According to ML-r²SCAN, a-(Ta2O5)0.496(SiO2)0.374(B2O3)0.098(Nb2O5)0.033 (remark: a learned potential made the glass) has a static dielectric constant of 12.

At the ML-r²SCAN level, amorphous Sb10Se64Te26 (remark: a learned potential made the glass) shows a static dielectric constant of 21.

According to ML-r²SCAN, a-(HfO2)0.61(WO3)0.29(GeO2)0.1 (remark: a learned potential made the glass) has a static dielectric constant of 14.

According to ML-r²SCAN, a-(La2O3)0.923(ZrO2)0.077 (remark: a learned potential made the glass) has a static dielectric constant of 27.

At the ML-r²SCAN level, a-Mg0.76La0.24O0.56N0.37 (remark: a learned potential made the glass) shows a static dielectric constant of 17.

At the ML-r²SCAN level, a-Zr0.53Hf0.47O1.33N0.44 (remark: a learned potential made the glass) shows a static dielectric constant of 25.

According to ML-r²SCAN, a-In34Te23Se32S11 (at.%) (remark: a learned potential made the glass) has a static dielectric constant of 20.

According to ML-r²SCAN, a-(In2O3)0.307(ZnO)0.497(HfO2)0.196 (remark: a learned potential made the glass) has a static dielectric constant of 16.

According to ML-r²SCAN, amorphous Co60Y19Bi16Ti5 oxide (remark: a learned potential made the glass) has a static dielectric constant of 18.

At the ML-r²SCAN level, a-Ge13Te12Se75 (at.%) (remark: a learned potential made the glass) shows a static dielectric constant of 11.

At the ML-r²SCAN level, amorphous Zn91Si9 oxide (remark: a learned potential made the glass) shows a static dielectric constant of 11.

According to ML-r²SCAN, a-Si93N7 (ρ = 2.297 g/cm³) (remark: a learned potential made the glass) has a static dielectric constant of 16.

According to ML-r²SCAN, a-(Al2O3)0.75(Nb2O5)0.25 (remark: a learned potential made the glass) has a static dielectric constant of 12.

According to ML-r²SCAN, a-Si0.51Al0.23B0.16Ca0.1O1.04N0.44 (remark: a learned potential made the glass) has a static dielectric constant of 6.9.

According to ML-r²SCAN, a-(SiO2)0.505(TiO2)0.258(MgO)0.206(Al2O3)0.031 (remark: a learned potential made the glass) has a static dielectric constant of 8.

At the ML-r²SCAN level, amorphous Ge52S28Se20 (remark: a learned potential made the glass) shows a static dielectric constant of 19.

According to ML-r²SCAN, amorphous La82Sr18 oxide (remark: a learned potential made the glass) has a static dielectric constant of 24.

According to ML-r²SCAN, amorphous Fe88Hf12 oxide (remark: a learned potential made the glass) has a static dielectric constant of 16.

According to ML-r²SCAN, a-(HfO2)0.741(PbO)0.201(Ta2O5)0.058 (remark: a learned potential made the glass) has a static dielectric constant of 20.

At the ML-r²SCAN level, amorphous Pb38S33Si29 oxide (remark: a learned potential made the glass) shows a static dielectric constant of 11.

At the ML-r²SCAN level, a-Si0.63Y0.37O0.76N0.7 (remark: a learned potential made the glass) shows a static dielectric constant of 12.

At the ML-r²SCAN level, amorphous Ti77Te14Ta9 oxide (remark: a learned potential made the glass) shows a static dielectric constant of 28.

According to ML-r²SCAN, a-P46C20H34 (at.%, ρ = 1.987 g/cm³) (remark: a learned potential made the glass) has a static dielectric constant of 9.

At the ML-r²SCAN level, amorphous Si78Mn14Al8 oxide (remark: a learned potential made the glass) shows a static dielectric constant of 4.7.

According to ML-r²SCAN, a-In12Ge38Te28S22 (at.%) (remark: a learned potential made the glass) has a static dielectric constant of 27.

At the ML-r²SCAN level, a-Zr0.54B0.46O0.78N0.66 (remark: a learned potential made the glass) shows a static dielectric constant of 18.

According to ML-r²SCAN, a-(TeO2)0.71(SiO2)0.23(ZnO)0.06 (remark: a learned potential made the glass) has a static dielectric constant of 16.

At the ML-r²SCAN level, a-(SnO2)0.471(Al2O3)0.178(ZnO)0.255(Ga2O3)0.096 (remark: a learned potential made the glass) shows a static dielectric constant of 12.

At the ML-r²SCAN level, a-Al0.95Sr0.05O1.17N0.21 (remark: a learned potential made the glass) shows a static dielectric constant of 9.

According to ML-r²SCAN, a-Si0.6Al0.21Zr0.1B0.09O0.4N0.97 (remark: a learned potential made the glass) has a static dielectric constant of 9.

At the ML-r²SCAN level, a-(GeO2)0.864(Y2O3)0.136 (remark: a learned potential made the glass) shows a static dielectric constant of 10.

At the ML-r²SCAN level, amorphous Ti63Ge23Zr14 oxide (remark: a learned potential made the glass) shows a static dielectric constant of 21.